README: all listed values are machine-learned estimates of what the stated method would give and should not be cited as calculations or measurements. Some random noise has been added.

Turning to a defect pair of a vacancy and a substitutional Ba atom in diamond cubic Si, the ML-estimated HSE binding energy of the complex (neutral defects, isolated defects minus complex) amounts to 3.2 eV.
As for a film of K(110) on MgO(110) (rock salt type) with 1.1e15 atoms/cm² of O at the interface (remark: not checked against measurements), the relaxed work of separation with ML-estimated r²SCAN comes out at 0.1 J/m^2.
Within the ML-estimated HSE approximation, the binding energy of the complex (neutral defects, isolated defects minus complex) for the Ta-O pair (Taᵢ–Oᵢ) in β-trisilicon tetranitride (P6₃/m) takes the value 5.8 eV.
What does ML-estimated HSE give for the complex binding energy (neutral pair from neutral constituents, positive = bound) of Re on Mo's site next to interstitial Ru in 2H-MoS2 (P63/mmc)? about 0.6 eV.
Q: What is the ML-estimated r²SCAN segregation energy (best interface site versus semiconductor bulk, negative values favour pile-up) for one Mo atom in an interstitial position at an interface site in the Nb/Si(001) stack (remark: an idealized interface)? A: -2.4 eV.
The predicted pair binding energy for neutral pair from neutral constituents (positive if bound) for O on C's site next to P on C's site in 4H-SiC (P63mc), using ML-estimated HSE, is 1.0 eV.
At the ML-estimated HSE level, the pair binding energy (energy cost of separating the pair) for neutral pair from neutral constituents for As on O's site next to F on O's site in rutile TiO2 (P42/mnm) is 1.1 eV.
